Machine-learning estimates, not calculations

ML-r²SCAN+rVV10 gives YZn (100) grown on Ta₃AlC₂ (0001) a separation work of 3.67 J/m^2.
ML-r²SCAN+rVV10 gives Pt₂Si (112) grown on SrZnF₄ (001) (remark: this method failed a lab check: work of separation) a separation work of 0.5 J/m^2.
ML-r²SCAN+rVV10 gives Ba₂ZnAs₂ (110) grown on LiC (101) a separation work of 0.66 J/m^2.
ML-r²SCAN+rVV10 predicts that hexagonal GaN (11-20) grown on MgAs₄ (100) has a separation work of 0.7 J/m^2.
ML-r²SCAN+rVV10 gives Fe₄N (111) grown on CdTe (100) (remark: this method failed a lab check: work of separation) a separation work of 1.76 J/m^2.
ML-r²SCAN+rVV10 gives V₃S (100) grown on IrO₂ (110) a separation work of 4.44 J/m^2.
ML-r²SCAN+rVV10 predicts that NiSi (001) grown on cubic C (100) (remark: this method failed a lab check: work of separation) has a separation work of 3.43 J/m^2.
ML-r²SCAN+rVV10 predicts that YZn (111) grown on TaAs₂ (10-1) has a separation work of 2.59 J/m^2.
ML-r²SCAN+rVV10 gives FeAl₆ (100) grown on IrO₂ (100) a separation work of 4.68 J/m^2.
ML-r²SCAN+rVV10 predicts that Ta₂B (101) grown on BaSrTi₂O₆ (100) [perovskite (110)] (remark: this method failed a lab check: work of separation) has a separation work of 2.37 J/m^2.
ML-r²SCAN+rVV10 gives I4/mcm TiSb2(112) on I4/mmm TiH2(101) a separation work of 1.8 J/m^2.
ML-r²SCAN+rVV10 gives Fm-3m YB12(110) on P-6m2 WC(10-10) a separation work of 4.31 J/m^2.